Estimates, from a fitted model

AlCd3Na3Sb4 (#186) datasheet
ML-estimated out-of-plane lattice constant (typ.): 5.59 Å
ordered K0.5Na0.5Cl datasheet
ML-estimated C11 (typ.): 46 GPa
Ti2HO4 datasheet
ML-estimated Debye temperature θ_D (typ.): 612 K
Sr2Co0.67Mg0.33Te0.89O6 datasheet
ML-estimated bulk modulus (typ.): 123 GPa
LiPO5Te datasheet
ML-estimated static dielectric constant (typ.): 13
Mg2Y3Sb3O14 datasheet
ML-estimated mean atomic volume (typ.): 11.61 Å³
CoTi3Li2O8 datasheet
ML-estimated highest optical mode frequency (typ.): 25 THz
Tm5Au3 datasheet
ML-estimated thermal conductivity (typ.): 7.9 W/mK
V2Se3 datasheet
ML-estimated Debye temperature θ_D (typ.): 304 K
Ga3O datasheet
ML-estimated lattice thermal conductivity (typ.): 4.30 W/(m K)
SiMo6S8 datasheet
ML-estimated bulk modulus (typ.): 85 GPa
SnK2S4 datasheet
ML-estimated Youngs modulus (typ.): 14.1 GPa